Machine-learning estimates, not calculations

At the ML-hybrid DFT (HSE06) level, Li on Zr's site next to a vacancy of Hf in HfZrO4 (space group Pc) (an ordered alloy) shows a binding energy (positive if they attract) (Li_Zr(-3) + v_Hf(-1) → Li_Zr–v_Hf(-4)) of 0.42 eV.

At the surrogate DFT (r2SCAN) level, vacancy-mediated Se diffusion on the O sublattice in yttrium aluminum garnet (Y3Al5O12) (space group Ia-3d, No. 230) (garnet, doubly positive) shows a migration barrier of 2.13 eV.

At the ML-predicted hybrid DFT (HSE06) level, the Re_Ga–Ga_i complex in wurtzite gallium(III) nitride (space group P63mc, No. 186) (remark: shallow levels aren't counted) shows a transition level above valence band (+2/+1) of 2.13 eV.

According to estimated hybrid DFT (HSE06), the Nb_Hf–F_i complex in monoclinic hafnium dioxide has a binding energy (positive if they attract) (Nb_Hf(+1) + F_i(0) → Nb_Hf–F_i(+1)) of -0.02 eV.

According to ML-predicted hybrid DFT (HSE06), the Ba_Ga–Sn_Ga complex in IGZO (InGaZnO4) (space group P2/m, No. 10) (an ordered alloy) has a binding energy (positive if they attract) (Ba_Ga(0) + Sn_Ga(+1) → Ba_Ga–Sn_Ga(+1)) of 0.13 eV.

According to surrogate hybrid DFT (HSE06), F on O's site next to interstitial Cu in wurtzite ZnO (space group P63mc) has a binding energy (positive if they attract) (F_O(+1) + Cu_i(+1) → F_O–Cu_i(+2)) of -0.51 eV.

According to estimated hybrid DFT (HSE06), P on Ge's site next to interstitial Cu in diamond-cubic Ge (space group Fd-3m) has a binding energy (positive if they attract) (P_Ge(+1) + Cu_i(+1) + 2 e⁻ → P_Ge–Cu_i(0)) of 0.12 eV.

According to ML-hybrid DFT (HSE06), the Sb_Zr–Li_i complex in zircon (ZrSiO4) has a binding energy (positive if they attract) (between neutral defects) of 3.01 eV.

At the estimated DFT (r2SCAN) level, Al_i diffusion in dicopper oxide (Cu2O) (space group Pn-3m, No. 224) (cuprite, triply positive) shows a migration barrier of 0.74 eV.

At the ML-hybrid DFT (HSE06) level, vacancy-mediated As diffusion on the C sublattice in silicon carbide (SiC) (space group F-43m, No. 216) (3C, net charge 0) shows a migration barrier of 4.81 eV.

According to ML-predicted DFT (r2SCAN), vacancy-mediated Cl diffusion on the O sublattice in yttrium(III) oxide (Y2O3) (space group Ia-3, No. 206) (bixbyite, triply positive) has a migration barrier of 1.78 eV.

According to surrogate hybrid DFT (HSE06), the F_O–C_i complex in rhombohedral lanthanum aluminum oxide (space group R-3c, No. 167) (remark: shallow levels aren't counted) has a transition level above valence band (0/-1) of 3.82 eV.

According to ML-estimated hybrid DFT (HSE06), Hf_i diffusion in scandium(III) oxide (Sc2O3) (space group Ia-3, No. 206) (bixbyite, net charge +4) has a migration barrier of 2.27 eV.

At the ML-estimated hybrid DFT (HSE06) level, the La_Ga–O_i complex in beta-gallia shows a binding energy (positive if they attract) (between neutral defects) of 0.44 eV.

At the surrogate hybrid DFT (HSE06) level, the W_Ge–Na_i complex in rutile germanium oxide shows a binding energy (positive if they attract) (W_Ge(+2) + Na_i(+1) → W_Ge–Na_i(+3)) of -0.6 eV.

At the ML-hybrid DFT (HSE06) level, the Fe_i–Mn_i complex in α-aluminium oxide shows a binding energy (positive if they attract) (Fe_i(+1) + Mn_i(+1) → Fe_i–Mn_i(+2)) of 0.29 eV.